ML estimates.

[ML-r2SCAN meta-GGA] TiPt3Si2 (space group C2/m): mass per unit volume = 13 g/cm^3
[ML-r2SCAN+rVV10] C13H9ClO4 (space group P21): mass per unit volume = 1.6 g/cm^3